Machine-learning estimates for possibly hypothetical materials (not calculations).

When Sr$_{10}$N$_5$Br$_4$Cl (space group P1) is calculated with ML-DD-r2SCANH with spin-orbit coupling, the estimated VBM–CBM gap is 3.32 eV.
We ran ML-HSEsol on Mg$_8$Ba$_8$OTe$_8$S$_7$ (space group P1) and found that its estimated VBM–CBM gap is 2.70 eV.
When Ba$_4$(AlO$_3$)$_2$(O$_2$) (space group P$\bar{1}$) is calculated with ML-HSE, the estimated VBM–CBM gap is 4.83 eV.
When CoAlO$_2$ (space group C2/m) is calculated with ML-HSE, the estimated VBM–CBM gap is 1.64 eV.
When NaAg$_2$CrCl$_6$ (space group C2/c) is calculated with ML-HSE, the estimated VBM–CBM gap is 3.14 eV.
When Ag$_2$ScNdSe$_4$ (space group I$\bar{4}$) is calculated with ML-HSE (remark: 4f levels left out), the estimated VBM–CBM gap is 2.40 eV.
When Ba6Si5Se15F (space group C2221) is calculated with ML-HSE, the estimated VBM–CBM gap is 0.62 eV.
We ran ML-HSE on Cu$_{13}$CrSi$_3$Te$_{16}$ (space group P$\bar{4}$3n) and found that its estimated VBM–CBM gap is 0.00 eV.
We ran ML-HSE06 with spin-orbit coupling on Ca$_2$HfO$_4$ (space group Pmc2$_1$) and found that its estimated VBM–CBM gap is 5.58 eV.
When TmMoO$_4$F (space group C2/m) is calculated with ML-GW (G0W0 from r2SCAN) (remark: 4f levels left out), the estimated VBM–CBM gap is 6.63 eV.
When Y$_4$SbAs$_2$P (space group P2/m) is calculated with ML-HSE, the estimated VBM–CBM gap is 0.00 eV.
We ran ML-HSE on inverse spinel CdIn$_2$S$_4$ (space group Imma) and found that its estimated VBM–CBM gap is 1.25 eV.
We ran ML-HSE on Mn$_4$Cr$_3$PdF$_{20}$ (space group C2/c) and found that its estimated VBM–CBM gap is 2.42 eV.
We ran ML-HSE on AlTl$_2$PSe$_2$S$_3$ (space group P$\bar{1}$) and found that its estimated VBM–CBM gap is 2.44 eV.
We ran ML-G0W0 with spin-orbit coupling on YLa$_3$O$_6$ (space group P2$_1$/m) and found that its estimated VBM–CBM gap is 4.86 eV.
We ran ML-HSE on Y$_2$Ru$_3$Ga (space group P6$_3$/mmc) and found that its estimated VBM–CBM gap is 0.00 eV.